ML-r2SCAN meta-GGA gives NdScB2N4 in C2 a K0 of 154 GPa. ML-r2SCAN+rVV10 gives Fm-3m Ni(100) on I41/amd Mo2N(001) (remark: this method failed a lab check) an interfacial work of separation of 3.95 J m⁻². ML-r2SCAN+rVV10 predicts that Al0.73P0.27Ox glass (remark: a learned potential made the glass) has a Young's modulus of 109 GPa. ML-r2SCAN meta-GGA predicts that the (112) surface of Mg16OSe8S7 in I-4 has an E_surf of 0.73 J m⁻². ML-r2SCAN+rVV10 gives R-3m Y2C(10-14) on an I4/mmm Ba2PbO4(001) substrate (remark: this method failed a lab check) an interfacial work of separation of 3.02 J m⁻². ML-r2SCAN meta-GGA gives tetragonal AlF3 (aluminum fluoride) in P42/m an electronic dielectric permittivity εel (r2SCAN meta-GGA) of 1.89. ML-r2SCAN with HSE06 band edges predicts that HfZn2 on AlGaSb2(110) (remark: this method failed a lab check) has an n-type Schottky barrier height of 0.37 eV. ML-r2SCAN meta-GGA predicts that monoclinic CaLa37Mg9As7Pb21 in C2 has an estimated electronic band gap of 0.00 eV. ML-r2SCAN meta-GGA predicts that a (110)-oriented surface of orthorhombic Hf7Zr16Ga8Pd intermetallic in Pmc21 has a WF of 3.72 eV. ML-r2SCAN meta-GGA gives silicon scandium yttrium oxynitride glass (Si0.49Sc0.4Y0.11O1.617N0.085) (remark: a learned potential made the glass) a formation energy of -3.20 eV atom⁻¹. ML-r2SCAN meta-GGA gives cubic Sc4Ir7Ge6 (scandium iridium germanide) in Im-3m an unscreened plasma frequency ωp from the r²SCAN functional of 2.52 eV. ML-HSE06 hybrid DFT gives Ag2ZnNiF6 in P-1 an optical permittivity ε_opt of 2.72. ML-r2SCAN meta-GGA predicts that YRbF4 in P4/mmm (remark: without LO-TO splitting) has a highest-frequency Γ mode without LO–TO splitting of 411 cm-1. ML-r2SCAN+U predicts that Mg3V2O5 in Immm has an estimated electronic band gap of 2.27 eV. ML-r2SCAN meta-GGA predicts that rhombohedral ordered Hf0.8Ti0.2C in R-3m has a G of 189 GPa. ML-HSE06 hybrid DFT predicts that the (11-20) surface of Ge3SSe2 in P3m1 (from the bulk band edges) has a valence band maximum below the vacuum level of 4.89 eV.